Approximate values from a learned model for materials that may not exist

At the ML-r2SCAN level, Hf$_2$Au$_2$Si$_3$ (space group C2/m) shows a highest plasma frequency ω$_p$ in any direction of 3.64 eV.